# ML estimates for known or invented materials

## single-layer HfS2 in contact with VN (100)
ML-r2SCAN+rVV10 with HSE06 band edges results
remark: this method failed a lab check
n-type Schottky barrier height: 0.26 eV

## single-layer InSe in contact with Ru (10-10)
ML-r2SCAN+rVV10 with HSE06 band edges results
remark: this method failed a lab check
n-type Schottky barrier height: 1.02 eV

## monolayer MoS2 on IrO2(110)
ML-r2SCAN+rVV10 with HSE06 band edges results
remark: this method failed a lab check
n-type Schottky barrier height: 1.25 eV

## single-layer WSi2N4 in contact with Zn (0001)
ML-r2SCAN+rVV10 with HSE06 band edges results
remark: this method failed a lab check
n-type Schottky barrier height: 0.96 eV